the a-ZrO2/crystalline VTiN2 interface was studied in ML-r²SCAN (remark: a learned potential made the glass; this method failed a lab check), where its WF_eff equals 3.77 eV.
Within ML-r²SCAN, orthorhombic ORh2 (Pnma, No. 62) is found to have an estimated E_g of 0.00 eV.
KNbO3 (010) on a CrGeTe3 (0001) substrate was studied in ML-r2SCAN+rVV10 with HSE06 band edges, where its valence band step from CrGeTe3 to KNbO3 equals -2.39 eV.
Within ML-r²SCAN, BaCa5Mg4 (P4/mmm) is found to have an E_f of -0.03 eV per atom.
Within ML-r2SCAN+U, a neutral O-site vacancy in trigonal Ca2O3S (P-3m1, No. 164) (O-rich conditions) is found to have an energy of formation of 3.91 eV.
Within ML-r²SCAN, the (201) surface of Sc3Be2 (P4/mbm) is found to have an E_surf of 1.44 J/m2.
Within ML-r2SCAN and r2SCAN+rVV10, orthorhombic Ga4In2S9 (Cmc2_1, No. 36) is found to have a static dielectric constant of 10.2.
Within ML-r²SCAN, Cu and Si on each other's sites in Cu5Si2Se7 (Cc) (charge: 0) is found to have a formation energy of a pair of neighbouring anti-site defects of 1.27 eV.
V on Ca's site in CaSi(BO3)2 (R-3) was studied in ML-HSE06 (remark: further charges may be stable), where its E(0/+) - E_VBM equals 3.29 eV.
Within ML-r2SCAN+rVV10, Ta2C (0001)/Sr2Nb2O7 (010) (remark: this method failed a lab check) is found to have an ideal work of separation (W_sep) of 1.97 J/m2.
PtTe on top of Ge (100) was studied in ML-r2SCAN with HSE06 band edges (remark: this method failed a lab check), where its n-type barrier height equals 0.70 eV.
the interface of In0.4375Ga0.5625Sb with Zn0.6875Mg0.3125Te (substrate: GaSb(001)) was studied in ML-HSE06 with spin–orbit coupling (remark: this method failed a lab check), where its conduction band step from In0.4375Ga0.5625Sb to Zn0.6875Mg0.3125Te equals 0.78 eV.
hexagonal Ag2O6PoV3 (P-62m, No. 189) was studied in ML-r²SCAN, where its E_f equals -1.88 eV per atom.
Within ML-HSE06, a C substitutional on Sb in trigonal Ga3O14SbSi2Sr3 (P321, No. 150) (remark: further charges may be stable) is found to have an acceptor ionization energy (−/0) of 1.91 eV.
Within ML-r²SCAN, a dilute Ga solute in cubic silver (Fm-3m, No. 225) is found to have a ΔH_sol (elemental solute reference) of -0.03 eV.
the cubic FeV2Zr (110) surface (Fm-3m, No. 225) was studied in ML-r²SCAN, where its electron work function equals 4.15 eV.